Task: estimate the ML-DFT-r2SCAN result for a neutral O vacancy in Mn2YWO6 in Fm-3m (O-rich).
Answer: formation energy 5.09 eV

Q: What does ML-DFT-HSE06 give for Ag2Cd7S8 in Cm?
A: The predicted band gap is 1.47 eV.

Task: estimate the ML-DFT-r2SCAN result for tetragonal Pt₅InSb in P4/mmm.
Answer: resistivity at 300 K 16.5 μΩ cm

Task: estimate the ML-DFT-r2SCAN result for orthorhombic Ba₂SbO₅ in Pnma.
Answer: plasma frequency 0.70 eV

Task: estimate the ML-DFT-r2SCAN result for a neutral Sc vacancy in ScRh4 in I4/m (Sc-rich).
Answer: formation energy 4.66 eV

Task: estimate the ML-DFT-r2SCAN result for the trigonal Hf₃OsCu₂ (10-10) surface in P-3m1.
Answer: surface energy 2.07 J/m²

Q: What does ML-r²SCAN+rVV10 give for monoclinic C₂₂H₁₇N in C2?
A: The mean electron effective mass is 5.6 electron masses.

Q: What does ML-DFT-r2SCAN give for tetragonal Sb₃PbO₅ in P4/nmm?
A: The shear modulus is 19.2 GPa.

Q: What does an ML model of a dielectric-dependent hybrid+SOC give for the CaSnO₃–NaSbO₃ heterointerface, strained to AgNbO₃ (001) (remark: this method failed a lab check)?
A: The electron barrier from the first layer into the second is -1.95 eV.

Q: What does ML-r²SCAN with HSE06's shift give for melt-quenched amorphous 43.9In₂O₃–28.8HfO₂–27.3WO₃ (mol%) (remark: a learned potential made the glass; this method failed a lab check)?
A: The predicted Tauc gap is 3.63 eV.

Q: What does ML-r²SCAN+rVV10 give for monoclinic Rb₂BaPb₂S₄ in C2/m?
A: The mean electron effective mass is 0.47 electron masses.

Task: estimate the ML-r²SCAN+rVV10 result for the As(0001)–ML TiS₃ interface.
Answer: unrelaxed work of separation 0.32 J/m²

Q: What does ML-DFT-r2SCAN give for Au3Al on amorphous Al2O3 with 2 O/nm² between them (remark: a learned potential made the glass; this method failed a lab check)?
A: The effective work function is 4.90 eV.

Task: estimate the ML-HSEsol result for BeIn3As3S in Pmn21 (remark: without LO-TO splitting).
Answer: highest zone-center phonon frequency 553 cm⁻¹

Q: What does ML-r²SCAN with HSE06's shift give for melt-quenched amorphous 63SiO₂–21.7ZrO₂–8.7Al₂O₃–6.5MgO (mol%) (remark: a learned potential made the glass; this method failed a lab check)?
A: The predicted Tauc gap is 5.82 eV.

Q: What does ML-DFT-r2SCAN give for orthorhombic Sr₃Ge₂Ga₉ in Immm?
A: The plasma frequency is 4.32 eV.

Q: What does ML-r²SCAN with hybrid band edges give for a film of amorphous LaNbO₄ on GaN (remark: a learned potential made the glass; this method failed a lab check)?
A: The electron barrier is 1.39 eV.

Q: What does ML-DFT-HSE06 give for triclinic Rb₂LaPuSe₄ in P-1?
A: The predicted band gap is 2.30 eV.

Q: What does ML-r²SCAN+rVV10 give for TiN(001)/Sn-terminated CaSnO₃(010) (remark: this method failed a lab check)?
A: The work of separation is 2.46 J/m².

Task: estimate the ML-r²SCAN+rVV10 result for melt-quenched amorphous Ge₁₆In₁₀Se₅₆Te₁₈ (remark: a learned potential made the glass).
Answer: Young's modulus 19.1 GPa

Task: estimate the ML model of the study of adsorption in HSE06 (starting from r²SCAN's structures) result for the (11-21) facet of hexagonal strontium disilicide (SrSi₂) in P6/mmm.
Answer: adsorption energy of O by HSE06 -1.28 eV

Q: What does ML-DFT-r2SCAN give for the amorphous Al₂O₃–Hf₃Au interface, with 4.5 interfacial O atoms per nm² (remark: a learned potential made the glass; this method failed a lab check)?
A: The effective work function is 3.70 eV.

Task: estimate the ML-DFT-r2SCAN result for rhombohedral Sr₇Pt₄O₁₅ in R32.
Answer: shear modulus 45.3 GPa

Q: What does ML-DFT-HSE06 give for Rb9Al3As4P2 in P-3?
A: The electronic permittivity is 5.23.